Calculated results with some random noise added

crystal & space group & case & functional & remark & result \\
\hline
4H-SiC & - & O-on-C substitution immediately neighbouring the As_Si substitutional defect & approximate HSE06 & - & neutral binding energy 1.88 eV \\
zircon-type ZrSiO4 & - & missing Si atom beside a F_O substitution & approximate HSE06 & F_O–v_Si(+1) can rearrange into a lower defect; the host may rearrange around F_O–v_Si(+1); F_O–v_Si can rearrange into a lower defect; v_Si(0) can rearrange into a lower defect; the host may rearrange around v_Si(0); v_Si can rearrange into a lower defect & binding energy (positive if they attract) (F_O(+1) + v_Si(0) → F_O–v_Si(+1)) 1.93 eV \\
tetragonal SrTiO3 & - & substitutional Na on the Sr site paired with a single Al atom replacing Ti at nearest-neighbour distance & approximate HSE06 & sensitive to the host's soft mode; the perfect host can distort, which the reference lacks; the host may rearrange around Al_Ti–Na_Sr(0) & E_B (neutral) 0.72 eV \\
monoclinic HfO2 & - & first-neighbour pair formed by a single Si atom replacing Hf and Ta on the Hf sublattice & approximate HSE06 & - & energy gain upon Si_Hf(0) + Ta_Hf(+1) → Si_Hf–Ta_Hf(+1) 0.72 eV \\
zinc-blende SiGe & - & As at a Si site next to a missing Ge atom, an ordered alloy & approximate HSE06 & As_Si–v_Ge(0) can rearrange into a lower defect; v_Ge(-1) can rearrange into a lower defect & stabilization energy of the pair in As_Si(+1) + v_Ge(-1) → As_Si–v_Ge(0) 1.36 eV \\
α-Al2O3 & - & one C atom in place of a host O atom next to Ca substituting for Al & approximate HSE06 & C_O–Ca_Al(-3) has rearranged away from the named sites & binding energy evaluated at the conduction band's bottom -0.46 eV \\
rutile TiO2 & P42/mnm & vacancy of O next to interstitial H & approximate HSE06 & sensitive to the host's soft mode; the atom fills the vacancy & binding energy (positive if they attract) (v_O(+1) + H_i(0) → v_O–H_i(+1)) 0.57 eV \\
wurtzite AlN & P63mc & C on N's site next to Mg on Al's site & approximate HSE06 & C_N–Mg_Al(+5) can rearrange into a lower defect; C_N–Mg_Al(+5) may not be converged; C_N(+5) may not be converged & binding energy of the +5 complex 3.14 eV \\
wurtzite GaN & - & one Li atom in an interstitial position next to the Li_Ga substitutional defect & approximate HSE06 & - & fixed-charge binding energy (q = -1) 1.5 eV \\
monoclinic ZrO2 & - & Ge_Zr-Ge_Zr pair & approximate HSE06 & - & binding energy (positive if they attract) (Ge_Zr(0) + Ge_Zr(+1) → Ge_Zr–Ge_Zr(+1)) 0.43 eV \\
Si2N2O & Cmc21 & B on Si's site next to a vacancy of N & approximate HSE06 & B_Si–v_N can rearrange into a lower defect; v_N can rearrange into a lower defect & pair binding energy at total charge -2 -0.7 eV \\
bulk 2H-MoS2 & - & O substituting for S and a single C atom replacing S on neighbouring sites & approximate HSE06 & C_S–O_S(-1) has its parts in two layers & energy lowering upon pairing, C_S(-1) + O_S(0) → C_S–O_S(-1) -0.23 eV \\